Estimates for ideal, clean interfaces

At the surrogate r2SCAN+rVV10 level, Ce(001) on RuB2(210) (ruthenium diboride structure) (remark: this method has passed no lab check, and failed one on pairs that react) shows a work of separation W_sep of 3.79 J m-2. At the surrogate r2SCAN+rVV10 level, chalcopyrite CuInTe2(110) deposited on zinc-blende AlSb(110) shows a work of separation W_sep of 1.23 J m-2. According to surrogate r2SCAN+rVV10, I4/mcm Ni2B(101) on P63/mmc Ti2InN(0001) has a work of separation W_sep of 5.11 J m-2. At the surrogate r2SCAN+rVV10 level, bcc Li(111) deposited on TiSi2(010) (Cmcm) shows a work of separation W_sep of 2.32 J m-2. According to surrogate r2SCAN+rVV10, Fm-3m Xe(110) on P-4m2 InGaAs2(112) [zincblende (110)] has a work of separation W_sep of 0.22 J m-2. According to surrogate r2SCAN+rVV10, AlB2-type YbSi2(11-20) deposited on tetragonal YPO4(100) (remark: this method failed a lab check: work of separation) has a work of separation W_sep of 0.73 J m-2. According to surrogate r2SCAN+rVV10, Pmmn RuB2(001) on Pmmn TaNi3(010) has a work of separation W_sep of 5.56 J m-2. According to surrogate r2SCAN+rVV10, Pnma IrSi(010) on Cmcm NiB(010) has a work of separation W_sep of 3.02 J m-2. At the surrogate r2SCAN+rVV10 level, trigonal Ti6O(0001) deposited on hexagonal AuSn(0001) shows a work of separation W_sep of 3.6 J m-2. At the surrogate r2SCAN+rVV10 level, rhombohedral KLaTe2(0001) deposited on trigonal SrZn2P2(0001) shows a work of separation W_sep of 0.25 J m-2. At the surrogate r2SCAN+rVV10 level, fcc Pb(110) deposited on bcc Cr(110) shows a work of separation W_sep of 2.02 J m-2. According to surrogate r2SCAN+rVV10, Pnma PtSi(101) on Fm-3m Co2MnSn(111) has a work of separation W_sep of 3.8 J m-2. According to surrogate r2SCAN+rVV10, cubic LaMg2(110) deposited on hexagonal Be(10-11) has a work of separation W_sep of 2.19 J m-2. At the surrogate r2SCAN+rVV10 level, orthorhombic TiSi(110) deposited on cubic Ir3Ge7(110) shows a work of separation W_sep of 2.6 J m-2. According to surrogate r2SCAN+rVV10, P63mc MoN(11-20) on Pm-3n Cr3Si(111) has a work of separation W_sep of 4.75 J m-2. According to surrogate r2SCAN+rVV10, cubic YB12(110) deposited on cubic Y2O3(110) (remark: this method failed a lab check: work of separation) has a work of separation W_sep of 2.3 J m-2. At the surrogate r2SCAN+rVV10 level, P-6m2 LiPd(0001) on P63mc Ru7B3(0001) shows a work of separation W_sep of 3.33 J m-2. According to surrogate r2SCAN+rVV10, Fd-3m ScNi2(111) on C2/m TiO(001) has a work of separation W_sep of 2.86 J m-2. At the surrogate r2SCAN+rVV10 level, P63/mmc Ru(0001) on I41/a HfGeO4(001) (remark: this method failed a lab check: work of separation) shows a work of separation W_sep of 1.38 J m-2. At the surrogate r2SCAN+rVV10 level, P63/mmc Mo2GaC(0001) on Fm-3m CeO2(110) (remark: this method failed a lab check: work of separation) shows a work of separation W_sep of 2.66 J m-2. According to surrogate r2SCAN+rVV10, CsCl-type ThTe(100) deposited on cubic LuRh2(110) has a work of separation W_sep of 4.76 J m-2. At the surrogate r2SCAN+rVV10 level, cubic TiC(100) deposited on trigonal Sc2C(01-11) shows a work of separation W_sep of 2.47 J m-2. According to surrogate r2SCAN+rVV10, Ca(001) on S-ended Ti2SC(0001) (211 MAX structure) (remark: this method has passed no lab check, and failed one on pairs that react) has a work of separation W_sep of 2.67 J m-2. According to surrogate r2SCAN+rVV10, P63/mmc Os(0001) on Pm-3m CsPbF3(110) (remark: this method failed a lab check: work of separation) has a work of separation W_sep of 0.92 J m-2. At the surrogate r2SCAN+rVV10 level, tetragonal InGaSb2(112) [zincblende (110)] deposited on antiperovskite Na3OCl(110) shows a work of separation W_sep of 0.96 J m-2. According to surrogate r2SCAN+rVV10, D022 NbGa3(001) deposited on cubic GaP(110) (remark: this method failed a lab check: work of separation) has a work of separation W_sep of 1.59 J m-2. According to surrogate r2SCAN+rVV10, orthorhombic Ta5B6(010) deposited on tetragonal MgF2(100) (remark: this method failed a lab check: work of separation) has a work of separation W_sep of 0.53 J m-2. According to surrogate r2SCAN+rVV10, body-centered tetragonal In(001) deposited on cubic Rb2Se(110) (remark: this method failed a lab check: work of separation) has a work of separation W_sep of 0.56 J m-2. According to surrogate r2SCAN+rVV10, tetragonal CuAl2(211) deposited on fcc Ag(110) has a work of separation W_sep of 2.16 J m-2. According to surrogate r2SCAN+rVV10, cubic NbC(100) deposited on rutile IrO2(110) has a work of separation W_sep of 2.52 J m-2. At the surrogate r2SCAN+rVV10 level, cubic TiRu(110) deposited on anti-bixbyite Mg3P2(110) (remark: this method failed a lab check: work of separation) shows a work of separation W_sep of 2.74 J m-2. At the surrogate r2SCAN+rVV10 level, cubic ZrRh3(111) deposited on cubic TmAu(110) shows a work of separation W_sep of 3.57 J m-2.